1. cubic HfC(100) on a hexagonal La(0001) substrate: ML-r2SCAN+rVV10 (remark: this method failed a lab check) work of separation 2.3 J/m²
2. RbPt2S3 (R-3m), Cl_S center: ML-HSE06 (remark: further charges may be stable) transition level above valence band (0/-1) 1.9 eV
3. amorphous As81Al15Sr4 oxide: ML-r2SCAN (remark: a learned potential made the glass) formation energy -2.1 eV/atom
4. TlIn3Te3 (Pnnm): ML-r2SCAN+rVV10 shear modulus 15 GPa
5. a-Pr2Hf2O7 on top of 4H-SiC: ML-r2SCAN with hybrid band edges (remark: a learned potential made the glass; this method failed a lab check; 4f levels left out) electron barrier 0.4 eV
6. P63/mmc Mg(0001) on I-42d AgInS2(110): ML-r2SCAN+rVV10 (remark: this method failed a lab check) work of separation 1.1 J/m²
7. Zr4Ir3Pd (Pm): ML-r2SCAN estimated band gap 0.0 eV
8. RbRh3O6 (C2/m), (20-1)-oriented surface: ML-RPBE adsorption energy of OH by RPBE 0.5 eV
9. amorphous Te55La37N8 oxide: ML-r2SCAN+rVV10 (remark: a learned potential made the glass) density 5.6 g/cm³
10. La0.61Si0.3Ti0.09O1.01N0.45 glass: an ML model of a learned potential density 5.3 g/cm³
11. BaBe2Zr2O7 (Pmn21), vanadium replacing zirconium: ML-r2SCAN with HSE06 band edges (remark: further charges may be stable) transition level above valence band (+1/0) 2.4 eV
12. Ga3SbP2 (Cc), interstitial H, in the growth that favours it most: ML-r2SCAN+rVV10 with HSE06 band edges (remark: further charges may be stable) formation energy with Fermi level in mid gap 2.0 eV